Estimated by a model fitted to DFT

Crystal & Case & Theory & Remark & Result \\
\hline
4H-silicon carbide & C-site Ti next to Si-site Pt & surrogate HSE06 & shallow levels aren't counted & transition level ε(2+/+) measured from the VBM 0.5 eV \\
θ-aluminum oxide & Al-site Zn next to Al-site Zn & ML-HSE06 & - & binding energy (energy released on pairing) for Zn$_{Al}$′ + Zn$_{Al}^{×}$ -> (Zn$_{Al}$–Zn$_{Al}$)′ 0.27 eV \\
m-hafnia & Hf-site Cu next to Hf-site Be & ML-HSE06 & shallow levels aren't counted & transition level ε(3−/4−) measured from the VBM 2.62 eV \\
baddeleyite (zirconium dioxide) & native O interstitial next to a F interstitial defect & ML-estimated HSE06 & - & binding energy (energy released on pairing) for F$_{i}$′ + O$_{i}$′′ -> (F$_{i}$–O$_{i}$)′′′ 0.08 eV \\
silicon & diffusion of the Ni$_{Si}$-V$_{Si}$ complex, neutral & surrogate r²SCAN & - & migration barrier 1.2 eV \\